Estimates for ideal, clean interfaces

We ran ML-predicted r2SCAN+rVV10 on the cubic ZrRu (110)/orthorhombic HfGe2 (001) interface and found that its interfacial work of separation is 3.06 J m-2.
When Pmn21 WTe2(001) on Pm-3m BaZrO3(110) is calculated with ML-predicted r2SCAN+rVV10 (remark: this method failed a lab check: work of separation), the interfacial work of separation is 0.31 J m-2.
When Fm-3m ScSb(100) on P21/m Pt6Si5(001) is calculated with ML-predicted r2SCAN+rVV10, the interfacial work of separation is 2.06 J m-2.
We ran ML-predicted r2SCAN+rVV10 on the hexagonal Cr2AlC (0001)/orthorhombic FeB (001) interface and found that its interfacial work of separation is 4.84 J m-2.
When TiN (001)/B-terminated Mo2B (001) is calculated with ML-predicted r2SCAN+rVV10 (remark: this method has passed no lab check, and failed one on pairs that react), the interfacial work of separation is 2.23 J m-2.
When the cubic YPd3 (111)/tetragonal Cu2CdGeSe4 (103) interface is calculated with ML-predicted r2SCAN+rVV10 (remark: this method failed a lab check: work of separation), the interfacial work of separation is 1.73 J m-2.
When P4/mmm TiAl(001) on Pnma P2O5(100) is calculated with ML-predicted r2SCAN+rVV10 (remark: this method failed a lab check: work of separation), the interfacial work of separation is 0.73 J m-2.
When the tetragonal TiAl (110)/cubic Ni3Ge (100) interface is calculated with ML-predicted r2SCAN+rVV10, the interfacial work of separation is 5.1 J m-2.
When the orthorhombic Sr2GeSe4 (010)/cubic NbFeSb (110) interface is calculated with ML-predicted r2SCAN+rVV10, the interfacial work of separation is 1.38 J m-2.
When the cubic PbTe (100)/cubic CrN (100) interface is calculated with ML-predicted r2SCAN+rVV10, the interfacial work of separation is 0.75 J m-2.
When the rhombohedral AlF3 (0001)/trigonal ZrS2 (0001) interface is calculated with ML-predicted r2SCAN+rVV10, the interfacial work of separation is 0.15 J m-2.
We ran ML-predicted r2SCAN+rVV10 on the cubic Ba3SnO (111)/trigonal Nd2O3 (0001) interface (remark: this method failed a lab check: work of separation) and found that its interfacial work of separation is 1.2 J m-2.
We ran ML-predicted r2SCAN+rVV10 on the tetragonal NbRu (101)/trigonal GeO2 (10-11) interface (remark: this method failed a lab check: work of separation) and found that its interfacial work of separation is 3.08 J m-2.
When the tetragonal TaAs (103)/hexagonal Ru (0001) interface is calculated with ML-predicted r2SCAN+rVV10, the interfacial work of separation is 3.72 J m-2.
When Im-3m Li(110) on R3c LiNbO3(11-20) is calculated with ML-predicted r2SCAN+rVV10 (remark: this method failed a lab check: work of separation), the interfacial work of separation is 1.69 J m-2.
When the cubic CdF2 (111)/cubic Si (100) interface is calculated with ML-predicted r2SCAN+rVV10, the interfacial work of separation is 1.31 J m-2.
When the cubic NdZn (110)/cubic LaRh2 (110) interface is calculated with ML-predicted r2SCAN+rVV10, the interfacial work of separation is 3.11 J m-2.
When the orthorhombic InS (010)/cubic CdSe (110) interface is calculated with ML-predicted r2SCAN+rVV10, the interfacial work of separation is 0.65 J m-2.
When CuPd(110) on SrHfO3(001) (orthorhombic perovskite structure) is calculated with ML-predicted r2SCAN+rVV10 (remark: this method failed a lab check: a work of adhesion's change between two substrates), the interfacial work of separation is 1.31 J m-2.
When Fm-3m LaSe(100) on P63/mmc Ti2InN(0001) is calculated with ML-predicted r2SCAN+rVV10, the interfacial work of separation is 1.94 J m-2.
When P213 RhSi(110) on F-43m YNiBi(110) is calculated with ML-predicted r2SCAN+rVV10 (remark: this method failed a lab check: work of separation), the interfacial work of separation is 2.49 J m-2.
We ran ML-predicted r2SCAN+rVV10 on Fm-3m KF(100) on I-42m Cu2ZnGeSe4(001) and found that its interfacial work of separation is 0.33 J m-2.
We ran ML-predicted r2SCAN+rVV10 on the cubic Y2C3 (100)/orthorhombic Sr2Sn (001) interface (remark: this method failed a lab check: work of separation) and found that its interfacial work of separation is 1.13 J m-2.
We ran ML-predicted r2SCAN+rVV10 on Imma Zn2SnO4(010) [spinel (110)] on Fd-3m MgRh2O4(110) and found that its interfacial work of separation is 2.86 J m-2.